a-SiO2/(Al,Pr)O_x/a-HfO2 (Al:Pr = 50:50 in the interlayer) was studied in ML-r2SCAN (remark: a learned potential made the glass; this method failed a lab check; the HfO2 is largely crystalline), where its threshold-voltage change (ΔV_TH) equals -0.328 V. Within ML-r2SCAN, an amorphous SiO2/HfO2 stack with a layer of tellurium oxide (remark: a learned potential made the glass; this method failed a lab check; the HfO2 is largely crystalline) is found to have a threshold-voltage change (ΔV_TH) of -0.913 V. Within ML-r2SCAN, an amorphous SiO2–HfO2 dielectric stack whose niobium oxide interlayer contains 10.9×10¹⁴ cations per square centimetre (remark: a learned potential made the glass; this method failed a lab check; the HfO2 is largely crystalline) is found to have a threshold-voltage change (ΔV_TH) of -0.238 V. a-SiO2/(Th,Ta)O_x/a-HfO2 (Th:Ta = 75:25 in the interlayer) was studied in ML-r2SCAN (remark: a learned potential made the glass; this method failed a lab check; the HfO2 is largely crystalline), where its threshold-voltage change (ΔV_TH) equals -0.331 V. Within ML-r2SCAN, the amorphous SiO2/HfO2 interface with 10.9×10¹⁴ cations per cm² (50% In, 50% Na) added as an oxide layer (remark: a learned potential made the glass; this method failed a lab check; the HfO2 is largely crystalline) is found to have a threshold-voltage change (ΔV_TH) of -0.976 V. Within ML-r2SCAN, a-SiO2/(Ti,Sr)O_x/a-HfO2 (Ti:Sr = 75:25 in the interlayer) (remark: a learned potential made the glass; this method failed a lab check; the HfO2 is largely crystalline) is found to have a threshold-voltage change (ΔV_TH) of -0.395 V. a-SiO2/(Ga,Tc)O_x/a-HfO2 (Ga:Tc = 50:50 in the interlayer) was studied in ML-r2SCAN (remark: a learned potential made the glass; this method failed a lab check; the HfO2 is largely crystalline), where its threshold-voltage change (ΔV_TH) equals -0.064 V. Within ML-r2SCAN, amorphous SiO2/HfO2 with an oxide layer of 50% Dy and 50% Ti (remark: a learned potential made the glass; this method failed a lab check; the HfO2 is largely crystalline) is found to have a threshold-voltage change (ΔV_TH) of -0.193 V.